Surrogate-model predictions

{"compound": "P4/mbm KAlF4(001) on P2/c ScTaO4(110)", "method": "estimated r2SCAN+rVV10", "work of separation [J/m²]": 0.44}
{"compound": "Ta(110) on a B-terminated NbB₂(0001) substrate", "method": "estimated r2SCAN+rVV10", "remark": "this method has passed no lab check, and failed one on pairs that react", "work of separation [J/m²]": 6.62}
{"compound": "Ru(101̄1) (P6₃/mmc) covered by Yb(110) (Fm3̄m)", "method": "estimated r2SCAN+rVV10", "work of separation [J/m²]": 2.72}
{"compound": "Sc₃InN(100) (Pm3̄m) covered by Al(111) (Fm3̄m)", "method": "estimated r2SCAN+rVV10", "work of separation [J/m²]": 2.02}